Estimates from a network trained on simulations for possibly hypothetical materials (not first-principles results).

Se65Sb24Ge8As3 glass by ML-r2SCAN+D3 (remark: a learned potential made the glass) => predicted band gap Eg excluding band-tail states 1.51 eV
Sr6HfO8 (Fm-3m), Hf and Sr on each other's sites, charge: 0 by ML-r2SCAN => formation energy of a close antisite pair 2.49 eV
Y5TeSe4 (R-3m) by ML-HSE06 => predicted band gap 0.00 eV
Pt3Pb/In2AsP(001) by ML-r2SCAN with HSE06 band edges (remark: this method failed a lab check) => barrier height ΦBn 0.04 eV
CaSr3SiN4 (I4_1/a) by ML-r2SCANh (remark: without LO-TO splitting) => highest Γ-point phonon frequency 798 cm^-1
K3Cs8Fe(NO3)2(SO4)6·6H2O (R-3) by ML-r2SCAN+U+rVV10 => shear modulus of elasticity 10.1 GPa
Si0.75B0.25O0.39N0.99 glass by ML-r2SCAN+rVV10 (remark: a learned potential made the glass) => E-modulus 190 GPa
BiSeI (P-3m1) by ML-HSE06 => predicted band gap 1.59 eV